ML-r2SCAN+rVV10 with HSE06 band edges predicts that P63/mmc TlInS2(0001) on P63/mmc MoSe2(0001) has a valence offset (film less substrate) of 0.93 eV.
ML-r²SCAN gives triclinic SiAs2Se7(01-1) surface in P1, #1 an adsorption energy of OOH by r2SCAN of 4.05 eV.